Machine-learned estimates follow: all values approximate what the named method would give, and none is a calculation or measurement. Some random noise has been added.

Using ML-DFT-HSE06, we find that the pairing energy (isolated neutral defects minus neutral pair, positive if bound) for one selenium atom in place of a host Mo atom with scandium on the Te sublattice as its nearest neighbour in MoTe$_{2}$ monolayer is 2.1 eV.
ML-DFT-HSE06 puts the binding energy (positive if they attract) (between neutral defects) for a Sc–vacancy defect pair (ScIn–VP) in zinc blende InP at 0.8 eV.
The value we adopt for the ML-DFT-HSE06 Eb (positive if bound) for neutral defects of a Na_i-Ag_i pair in bixbyite In2O3 (No. 206) is 0.49 eV.
The ML-DFT-HSE06 number for the association energy (neutral pair from neutral constituents, positive if bound) of a defect pair of Sc at an interstitial site and a N interstitial (Sc(i)–N(i)) in h-boron nitride is about 4.2 eV.
For the 1NN complex of indium at a site normally held by Mo with an extra ruthenium atom on the monolayer in MoS$_{2}$ monolayer (remark: all defects neutral), ML-DFT-HSE06 gives the pairwise binding energy as 3.2 eV.
Within the ML-DFT-HSE06 approximation, the binding energy of the complex (neutral defects, > 0 is attractive) for the Si–Au complex (Si_O–Au_i) in quartz-type GeO2 takes the value 1.4 eV.
With exchange and correlation described by ML-DFT-HSE06, the binding energy (positive if they attract) (between neutral defects) for Bi on O's site next to interstitial Hf in HfO2 (Pca21) is 3.2 eV.
In this work, the binding energy (cost of moving the two defects far apart, all species neutral) for the first-neighbour pair formed by rhenium on the Mo sublattice and a single nickel adatom in MoS$_{2}$ monolayer at the ML-DFT-HSE06 level is 1.63 eV.
The short answer is that the ML-DFT-HSE06 binding energy (neutral defects, positive = bound) for the As_{In}-Ta_{In} complex in bixbyite In2O3 is 0.3 eV.
Entry for the Ru(i)–Au(i) complex in zircon (ZrSiO4): ML-DFT-HSE06 binding energy (positive if they attract) (between neutral defects) = 2.2 eV.
